amorphous Ge12Te88 by an ML model of a learned potential => density 5.57 g/cm³
AgBiSCl₂ (Cmcm), Pb substituting for Bi, at the allowed chemical potentials that minimize its formation energy by ML-r2SCAN with HSE06 band edges (remark: further charges may be stable) => formation energy with Fermi level in mid gap 0.01 eV
Nd₅Al₂C₃ (011̄2) surface (R3̄m) by ML-r²SCAN => work function 2.67 eV
Lu3Y13O24 (P2/c) by ML-r²SCAN => static permittivity 13.2
tristrontium silicate (I4/mcm) by ML-HSE06 => electronic permittivity 3.12
Au₄AlGe (C2/c) by ML-r²SCAN => plasma frequency 5.42 eV
Cd₄InGaAs₂S₄ (Cm) by ML-HSE06 => estimated band gap 1.28 eV
La₃YN₄ (111) surface (Pm3̄m) by ML-r²SCAN => ionization energy 2.60 eV
P21/m TiS3(10-1) on Fm-3m LiF(100) by ML-r2SCAN+rVV10 with HSE06 band edges => valence offset (film less substrate) 4.19 eV
Tm₃Pt₂Ge₂ (010) surface (Pbcm) by ML-r²SCAN => work function 3.88 eV
Cd₃Cu₉AgI₄Br₁₂ (R3m) by ML-r2SCAN+rVV10 => shear modulus 9.4 GPa
monolayer WS₂ supported on Ag(110) by ML-r2SCAN+rVV10 with HSE06 band edges (remark: this method failed a lab check) => electron barrier 0.39 eV
amorphous Al51Li45Nb4 oxide by ML-r2SCAN+rVV10 (remark: a learned potential made the glass) => Young's modulus 106 GPa
amorphous GeSbS (atomic ratio Ge:Sb:S = 43:11:46) by an ML model of a learned potential => density 3.85 g/cm³
iridium (Fm3̄m), Sn at infinite dilution by ML-r²SCAN => heat of solution from its element 0.57 eV
AlAsP (P fraction 0.5625)/SiGe (Ge fraction 0.875) heterojunction grown on AlP(001) by ML-HSE06 + spin-orbit coupling (remark: this method failed a lab check) => electron barrier from the first layer into the second 0.33 eV
aluminum (I4/mmm), Zn at infinite dilution by ML-r²SCAN => heat of solution from its element 0.23 eV
Mn₆H₆N₄O₄ (P4bm) by ML-r2SCAN+rVV10 => estimated band gap 0.42 eV
InGaP (In fraction 0.125)/GaAsP (P fraction 0.625) heterojunction grown on Hg₀.₃₁₂₅Mg₀.₆₈₇₅S(001) by ML-HSE06 + spin-orbit coupling (remark: this method failed a lab check) => electron barrier from the first layer into the second 0.07 eV
Sn₃Al₂O (P4₁32) by ML-r²SCAN => plasma frequency 2.08 eV
Cd₅TeS₄ (I4̄m2) by ML-G0W0 with spin-orbit coupling => estimated band gap 1.47 eV
amorphous Si–Al–O–N (25.5 at.% Si, 10.9 at.% Al, 55.9 at.% O and 7.6 at.% N) by an ML model of a learned potential => density 2.47 g/cm³
CoTa/amorphous Al₂O₃ stack, with 2 O/nm² at the interface by ML-r²SCAN (remark: a learned potential made the glass; this method failed a lab check) => effective work function 4.08 eV
In0.4375Al0.5625As/In0.5Al0.5As0.75Sb0.25 on In0.0625Al0.9375Sb(001) by ML-HSE06 + spin-orbit coupling (remark: this method failed a lab check) => electron barrier from the first layer into the second 0.02 eV
CaPdP2O7 (Imma), N on O's site by ML-r2SCAN with HSE06 band edges (remark: further charges may be stable) => transition level above valence band (0/-1) 1.05 eV
Sr2CrO2(AsO4) (C2/m), (20-1) surface, from the bulk band edges by ML-r²SCAN => ionization energy 4.04 eV
GaAsP (P fraction 0.5625)/GaP heterojunction grown on In₀.₂₅Al₀.₇₅As(001) by ML-HSE06 + spin-orbit coupling (remark: this method failed a lab check) => hole barrier from the first layer into the second 0.10 eV
InP/Zn0.3125Cd0.375Mg0.3125S0.6875Se0.3125 on InP(001) by ML-HSE06 + spin-orbit coupling (remark: this method failed a lab check) => electron barrier from the first layer into the second 0.26 eV
amorphous Zr₁₉.₃La₆.₉Hf₆.₆Ti₁.₇O₆₅.₅ by ML-r2SCAN+rVV10 (remark: a learned potential made the glass) => formation energy -3.71 eV/atom
MoB₂S₄ (P3) by ML-r²SCAN (remark: without LO-TO splitting) => top optical phonon 814 cm-1
SrRhGe₂ (Cmcm) by ML-r²SCAN => shear modulus 30.9 GPa
MgGa₆SiO₁₂ (R3̄), 300 K by ML-r2SCAN+U => isotopically pure lattice thermal conductivity 10.1 W/(m K)